Estimates from a network trained on simulations for known or invented materials (not calculations)

ML-r²SCAN+rVV10 predicts that zinc (0001)/rock salt-type lithium fluoride (001) (remark: this method failed a lab check) has a W_sep of 0.3 J/m^2.

ML-r²SCAN+rVV10 gives CuPd (110)/orthorhombic perovskite-type sodium tantalate (120) (remark: this method failed a lab check) a W_sep of 0.8 J/m^2.

ML-r²SCAN+rVV10 predicts that lead (001)/Sr-terminated cubic perovskite-type SrVO3 (001) (remark: this method failed a lab check) has a W_sep of 0.6 J/m^2.

ML-r²SCAN+rVV10 gives Pd(111) on SrVO3(110) (cubic perovskite structure) (remark: this method failed a lab check) a W_sep of 1.2 J/m^2.

ML-r²SCAN+rVV10 predicts that Au(111) on Zr-ended CaZrO3(010) (orthorhombic perovskite structure) (remark: this method failed a lab check) has a W_sep of 1.0 J/m^2.

ML-r²SCAN+rVV10 predicts that Ca(111) on Mo5Si3(101) (W5Si3 structure) (remark: this method failed a lab check) has a W_sep of 2.4 J/m^2.

ML-r²SCAN+rVV10 predicts that Sb(0001) on Sr-ended SrHfO3(010) (orthorhombic perovskite structure) (remark: this method failed a lab check) has a W_sep of 0.4 J/m^2.

ML-r²SCAN+rVV10 predicts that cobalt (0001)/Ti-terminated 312 MAX-type titanium silicon carbide (0001) (remark: this method failed a lab check) has a W_sep of 4.9 J/m^2.

ML-r²SCAN+rVV10 predicts that niobium (110)/ilmenite-type magnesium titanate (0001) (remark: this method failed a lab check) has a W_sep of 1.8 J/m^2.

ML-r²SCAN+rVV10 predicts that thallium (0001)/Pt-terminated delafossite-type PtCoO2 (0001) (remark: this method failed a lab check) has a W_sep of 3.3 J/m^2.

ML-r²SCAN+rVV10 predicts that Sn(100) on C(111) (diamond structure) (remark: this method failed a lab check) has a W_sep of 0.5 J/m^2.

ML-r²SCAN+rVV10 predicts that cobalt (0001)/zircon-type scandium phosphate (100) (remark: this method failed a lab check) has a W_sep of 0.8 J/m^2.